# Machine-learning estimates for known or invented materials

compound & symmetry & system & theory & remark & result \\
\hline
Mo3GaGe5 & Pnma & - & ML-DFT (r2SCAN) & - & formation energy -0.1 eV per atom \\
ScSb(100) (Fm$\bar{3}$m)/GaSb(110) (F$\bar{4}$3m) interface & - & - & ML-r²SCAN+rVV10 with HSE06 band edges & this method failed a lab check & electron barrier 0.5 eV \\
monolayer Bi$_2$Te$_3$ on a ZrTe$_2$ electrode & - & - & ML-r²SCAN+rVV10 with HSE06 band edges & this method failed a lab check & electron barrier -0.1 eV \\
PbSn$_{0.25}$Ti$_{0.75}$O$_3$/AgNbO$_3$ heterostructure (substrate: Sr$_{0.5}$Ca$_{0.5}$ZrO$_3$(001)) & - & - & an ML model of a dielectric-dependent hybrid + SOC & this method failed a lab check & hole barrier from the first layer into the second 0.1 eV \\
Sr2Pt4GaGe3 & P-4m2 & - & ML-DFT (r2SCAN) & - & plasma frequency 4.7 eV \\
ZnCdSe (Zn content 6.25%)/CdS heterostructure (substrate: InP(001)) & - & - & ML-HSE06 + SOC & this method failed a lab check & electron barrier from the first layer into the second 0.1 eV \\
tetragonal Mg$_6$AgZn intermetallic & I4/mmm, tetragonal & (103) surface plane & ML-DFT (r2SCAN) & - & work function 3.8 eV \\
Ba$_3$W$_2$O$_9$(01$\bar{1}$2) (R$\bar{3}$c) covered by Xe(110) (Fm$\bar{3}$m) & - & - & ML-r²SCAN+rVV10 & this method failed a lab check & work of separation 0.2 J/m² \\